formula & theory & remark & work of separation with slabs frozen at the interface geometry [J m⁻²] \\
\hline
CdCa on amorphous HfO2 & ML-r2SCAN & a learned potential made the glass & 2.47 \\
crystalline Ta₃NbN₄ gate on amorphous HfSiO₄, with 7 interfacial O atoms per nm² & ML-r2SCAN & a learned potential made the glass & 2.82 \\
crystalline HfWN₂ gate on amorphous HfO₂, with 2 interfacial O atoms per nm² & ML-r2SCAN & a learned potential made the glass & 4.21 \\
largely disordered BaRe gate on amorphous SiO₂ & ML-r2SCAN & a learned potential made the glass & 2.74 \\
Ta3Sc on amorphous HfO2 & ML-r2SCAN & a learned potential made the glass & 3.75 \\
V₃Tc gate on amorphous ZrO₂, with 7 interfacial O atoms per nm² & ML-r2SCAN & a learned potential made the glass & 3.41 \\
largely disordered AgPb on amorphous ZrO2 with 4.5 O/nm² between them & ML-r2SCAN & a learned potential made the glass & 2.47 \\
YTa gate on amorphous SiO₂ & ML-r2SCAN & a learned potential made the glass & 2.93 \\
Mn3Ba on amorphous Al2O3 & ML-r2SCAN & a learned potential made the glass & 1.74 \\
crystalline AlW on amorphous ZrO2 with 4.5 O/nm² between them & ML-r2SCAN & a learned potential made the glass & 3.45 \\
Pb on amorphous HfSiO4 & ML-r2SCAN & a learned potential made the glass & 0.15 \\
crystalline Ag₃NbC₄ gate on amorphous HfO₂, with 2 interfacial O atoms per nm² & ML-r2SCAN & a learned potential made the glass & 2.47 \\
BiTi gate on amorphous HfO₂ & ML-r2SCAN & a learned potential made the glass & 1.23 \\
Ru3V on amorphous SiO2 & ML-r2SCAN & a learned potential made the glass & 1.15 \\
Hf₃Tl gate on amorphous HfO₂, with 2 interfacial O atoms per nm² & ML-r2SCAN & a learned potential made the glass & 3.42 \\
Tl₃Nb gate on amorphous HfO₂ & ML-r2SCAN & a learned potential made the glass & 0.43 \\
crystalline NbAlC₂ gate on amorphous Al₂O₃ & ML-r2SCAN & a learned potential made the glass & 2.40 \\
BeNb on amorphous HfO2 & ML-r2SCAN & a learned potential made the glass & 3.14 \\
crystalline Ni₃Tc gate on amorphous ZrO₂ & ML-r2SCAN & a learned potential made the glass & 1.92 \\
crystalline Ti on amorphous HfSiO4 & ML-r2SCAN & a learned potential made the glass & 3.61 \\
MoPb gate on amorphous ZrO₂ & ML-r2SCAN & a learned potential made the glass & 0.34 \\
crystalline Ta3Ru on amorphous HfO2 & ML-r2SCAN & a learned potential made the glass & 3.35 \\
Au₃Mo gate on amorphous Al₂O₃ & ML-r2SCAN & a learned potential made the glass & 0.70 \\
Sr₃Au gate on amorphous ZrO₂, with 4.5 interfacial O atoms per nm² & ML-r2SCAN & a learned potential made the glass & 3.05 \\
crystalline MoZrN2 on amorphous Al2O3 with 7 O/nm² between them & ML-r2SCAN & a learned potential made the glass & 3.63 \\
Ta3Nb on amorphous SiO2 & ML-r2SCAN & a learned potential made the glass & 2.57 \\
crystalline RhTiN₂ gate on amorphous Al₂O₃, with 4.5 interfacial O atoms per nm² & ML-r2SCAN & a learned potential made the glass & 3.31 \\
crystalline OsAlN₂ gate on amorphous HfO₂, with 4.5 interfacial O atoms per nm² & ML-r2SCAN & a learned potential made the glass & 4.41 \\
Sb₃Ti gate on amorphous HfO₂, with 7 interfacial O atoms per nm² & ML-r2SCAN & a learned potential made the glass & 3.06 \\
Y gate on amorphous Al₂O₃, with 2 interfacial O atoms per nm² & ML-r2SCAN & a learned potential made the glass & 4.05 \\
Ta₃W gate on amorphous ZrO₂, with 7 interfacial O atoms per nm² & ML-r2SCAN & a learned potential made the glass & 3.18 \\
AlCo on amorphous SiO2 & ML-r2SCAN & a learned potential made the glass & 0.74 \\